Predictions of a model fitted to DFT for known or invented materials (not simulated directly)

We ran ML-hybrid DFT (HSE06) on amorphous silicon lanthanum aluminum oxynitride (La/(Si+La+Al) = 0.11, Al/(Si+La+Al) = 0.07, N/(N+O) = 0.19) (remark: a learned potential made the glass) and found that its predicted band gap including tail states is 4.73 eV.

When SrBi2O (Pmna) is calculated with ML-DFT (r2SCAN), the formation energy is -1.39 eV atom⁻¹.

We ran ML-r²SCAN+rVV10 on Cs5AgO2Se (P4/mmm) and found that its electron effective mass is 0.83 m_0.

When Li2Tl2CrSbO8 (Cm) is calculated with ML-r²SCAN+U, the hole mass is 5.9 m_0.

We ran ML-r²SCAN+rVV10 on amorphous zirconium aluminum oxynitride (Al/(Zr+Al) = 0.28, N/(N+O) = 0.19) (remark: a learned potential made the glass) and found that its Young modulus is 148 GPa.

We ran ML-r²SCAN+rVV10 on AgCuGaBS4 (I-4) and found that its average LTC at 300 K excluding isotope scattering, from r2SCAN Boltzmann transport calculations is 2.58 W/mK.

When the (110) surface of LiBa2Fe2N3 (C2/c) (from the bulk band edges) is calculated with ML-DFT (r2SCAN), the ionisation energy is 1.91 eV.

We ran ML-r²SCAN with HSE06's shift on amorphous Sn27Ge6Te54S13 (remark: a learned potential made the glass; this method failed a lab check) and found that its predicted Tauc bandgap E_g is 0.40 eV.

We ran ML-DFT (r2SCAN) on the Ta5Cr4Al(100) surface (P4/mmm) and found that its electron work function is 3.95 eV.

When the RuAs2(111) surface (C2/c) is calculated with ML-DFT (r2SCAN), the ionisation energy is 4.90 eV.

We ran ML-DFT (r2SCAN) on Cu9Mn7O20 (C2/c) and found that its shear modulus μ is 54 GPa.

We ran ML-DFT (r2SCAN) on Cu alloyed with Mg (T = 650 K) and found that its grain boundary segregation free energy is -0.46 eV.